Q: What does ML-r2SCAN, quasi-harmonic to first order give for Cs₂HBO₂ (Cmc2₁)?
A: The r2SCAN-calculated average linear thermal expansivity at T = 300 K is 26.0 ×10⁻⁶ K⁻¹.